Estimates, from a fitted model

For each compound: ML-estimated energy of formation [eV/atom]; ML-estimated volume modulus [GPa]
K4Ta2NiO8: -2.47 83
KCl3O8: -0.39 14.2
As5Sn3 [P63/mcm]: -0.08 49.9
CrAs2: -0.22 121
Cs2WO4: -2.35 22.3
LaSmO3: -3.78 136
InCl3: -1.40 13.4
Sc17In4: -0.40 66
SrH6SO7: -1.59 37.5
BiBr12Sc3: -1.61 15.0
K3Mg2SiCl3O16: -1.30 36.3
CsAsO3: -1.79 21.6
Sm2S5: -1.75 68
As0.9Sn0.1: -0.01 41.0
CaCeInO4F: -3.14 127
Ca2Ge5N8: -0.56 135